Rough figures, taken from calculations and perturbed at random

| crystal | symmetry | case | method | remark | result |
|---|---|---|---|---|---|
| β-Si3N4 | P63/m | nearest-neighbor pair of a Mg atom occupying a Si site and Al substituting for Si | approximate HSE06 | - | complex binding energy, Al_Si(0) + Mg_Si(0) → Al_Si–Mg_Si(0) 0.25 eV |
| orthorhombic Si2N2O | - | F on O's site next to a vacancy of N | approximate HSE06 | F_O–v_N can rearrange into a lower defect; v_N can rearrange into a lower defect | energy lowering upon pairing, F_O(-1) + v_N(-1) → F_O–v_N(-2) 0.1 eV |
| Hf0.5Zr0.5O2 in hafnia's polar orthorhombic form, with Hf and Zr in alternate (001) planes | - | substitutional Mg on the Hf site as a nearest neighbour of an empty O lattice site | approximate HSE06 | - | binding energy (positive if they attract) (Mg_Hf(-2) + v_O(-2) → Mg_Hf–v_O(-4)) -0.3 eV |
| sapphire (Al2O3) | - | single Al vacancy directly beside Ge occupying one Al site | approximate HSE06 | Ge_Al–v_Al(+2) can rearrange into a lower defect; the host may rearrange around Ge_Al–v_Al(+2); Ge_Al–v_Al can rearrange into a lower defect; the host may rearrange around v_Al(+1); v_Al can rearrange into a lower defect | association energy for Ge_Al(+1) + v_Al(+1) → Ge_Al–v_Al(+2) 0.08 eV |
| rock-salt MgO | - | substitutional Na on the Mg sublattice next to a missing O atom | approximate HSE06 | - | pair binding energy (Na_Mg(-1) + v_O(+2) → Na_Mg–v_O(+1)) 1.11 eV |
| diamond (C) | - | complex of a Mg atom occupying a C site and a H interstitial | approximate HSE06 | - | binding energy, neutral complex from neutral partners 3.44 eV |
| zircon-type ZrSiO4 | - | nearest-neighbor pair of Y at a Zr site and P substituting for Si | approximate HSE06 | - | energy lowering upon pairing, P_Si(+1) + Y_Zr(-1) → P_Si–Y_Zr(0) 0.63 eV |
| wurtzite GaN | - | first-neighbour pair formed by a single Ga vacancy and a single Be atom replacing Ga | approximate HSE06 | Be_Ga–v_Ga(+1) can rearrange into a lower defect; the host may rearrange around Be_Ga–v_Ga(+1); Be_Ga–v_Ga can rearrange into a lower defect | binding energy (positive if they attract) (Be_Ga(0) + v_Ga(+1) → Be_Ga–v_Ga(+1)) 1.13 eV |
| 3C-SiC | F-43m | Al on Si's site next to Al on Si's site | approximate HSE06 | - | reaction energy gain for Al_Si(-1) + Al_Si(-1) → Al_Si–Al_Si(-2) -0.74 eV |
| zinc-blende GaAs | - | first-neighbour pair formed by a vacant Ga site and a single Si atom replacing As | approximate HSE06 | Si_As–v_Ga can rearrange into a lower defect; v_Ga can rearrange into a lower defect | binding energy for Si_As(-1) + v_Ga(-1) → Si_As–v_Ga(-2) 0.57 eV |
| wurtzite AlN | - | C on N's site next to C on N's site | approximate HSE06 | - | binding energy (positive if they attract) (C_N(0) + C_N(0) → C_N–C_N(0)) 0.2 eV |
| β-Ga2O3 | - | S_O-H_i complex | approximate HSE06 | - | binding energy (Fermi level at the conduction band's bottom) 0.14 eV |
| h-BN | P63/mmc | nearest-neighbor pair of O replacing a N atom and substitutional O on the N sublattice | approximate HSE06 | the host may rearrange around O_N–O_N(-2) | binding energy at E_F = the conduction band's bottom 2.62 eV |
| quartz-type GeO2 | - | P substituting for Ge beside a N atom occupying an O site | approximate HSE06 | - | binding energy of the +2 complex -1.36 eV |
| zinc-blende AlAs | F-43m | substitutional carbon on the arsenic sublattice next to a Si_Al substitution | approximate HSE06 | - | binding energy at E_F = the conduction band's bottom 0.56 eV |
| diamond-cubic Ge | Fd-3m | interstitial F next to interstitial O | approximate HSE06 | - | energy gain upon F_i(+1) + O_i(0) → F_i–O_i(+1) 0.63 eV |
| monoclinic HfO2 | - | Sn on Hf's site next to W on Hf's site | approximate HSE06 | - | complex binding energy for total charge -3 -0.51 eV |
| zinc-blende InP | - | S-on-P substitution and the Se-on-P substitution side by side | approximate HSE06 | - | binding energy (positive if they attract) (Fermi level at the valence band's top) -0.19 eV |
| wurtzite BeO | - | B_Be substitution paired with B substituting for Be | approximate HSE06 | - | fixed-charge binding energy (q = -2) 1.44 eV |
| α-SnO | P4/nmm | K occupying one Sn site with F substituting for O as its nearest neighbour | approximate HSE06 | - | Fermi-level-dependent binding energy at the conduction band's bottom 0.28 eV |
| c-Si | - | N substituting for Si beside substitutional As on the Si sublattice | approximate HSE06 | - | fixed-charge binding energy (q = 0) 1.58 eV |
| monoclinic ZrO2 | - | C on O's site next to Mg on Zr's site | approximate HSE06 | - | binding energy (positive if they attract) (C_O(+2) + Mg_Zr(-2) → C_O–Mg_Zr(0)) 1.55 eV |
| bulk 2H-WSe2 | - | Cl substituting for Se next to Re on the W site | approximate HSE06 | the donor level of Re_W is probably too deep | complex binding energy, Cl_Se(+1) + Re_W(0) → Cl_Se–Re_W(+1) 0.07 eV |
| α-quartz SiO2 | - | nearest-neighbour pair of substitutional Hf on the Si site and one As atom in place of a host Si atom | approximate HSE06 | As_Si–Hf_Si(-1) has rearranged away from the named sites; the host may rearrange around As_Si–Hf_Si(-1) | defect-pair binding energy for As_Si(-1) + Hf_Si(0) → As_Si–Hf_Si(-1) 0.72 eV |
| cubic Y2O3 | Ia-3 | N_O-V_O pair | approximate HSE06 | N_O–v_O(+6) has rearranged away from the named sites; N_O–v_O(+6) may not be converged | binding energy of the pair in charge state +6 -2.51 eV |
| HfSiO4 | I41/amd | P replacing a Si atom beside La replacing a Hf atom | approximate HSE06 | - | Fermi-level-dependent binding energy at mid-gap 0.42 eV |
| SiGe, ordered as zinc blende (the real alloy is random) | - | P on the Si site paired with substitutional Sb on the Si sublattice | approximate HSE06 | P_Si(+1) can rearrange into a lower defect | pair binding energy (P_Si(+1) + Sb_Si(+1) + e⁻ → P_Si–Sb_Si(+1)) -0.17 eV |